Properties predicted by machine learning for known or invented materials (not first-principles results)

When Ba2NdRuO6 (barium neodymium ruthenium oxide) in C2/m is calculated with ML-r²SCAN, the static dielectric constant is 27.9.

When Ba7CuPt8F48 (barium copper platinum fluoride) in P1 is calculated with ML-r²SCAN, the formation energy is -2.54 eV/atom.

When a neutral oxygen vacancy (V_{O}) in Tl8CaO5 (thallium calcium oxide) in R-3m (under oxygen-rich conditions) is calculated with ML-r²SCAN, the formation energy is 2.89 eV.

We ran ML-r²SCAN on Pu2In2NiO8 (plutonium indium nickel oxide) in R3m (at 300 kelvin) and found that its k_L (no isotope scattering) is 5.7 W/(m K).

When O vacancy in Ti2ON2 in C2/c is calculated with ML-HSE (remark: further charges may be stable), the (0/+1) donor level above the valence band is 2.14 eV.

When Fd-3m MgAl2O4(110) on P21/c SrNb2O6(010) is calculated with ML-r2SCAN+rVV10 with HSE06 band edges, the valence band step from SrNb2O6 to MgAl2O4 is 0.13 eV.

We ran ML-r2SCAN+rVV10 with HSE06 band edges on Fd-3m LaRu2(100) on P41212 SiO2(101) (remark: this method failed a lab check) and found that its φ_Bn is 2.27 eV.

We ran ML-r²SCAN on Au2Pt5Pd5Ti6La4 in P21 and found that its formation energy is -0.88 eV/atom.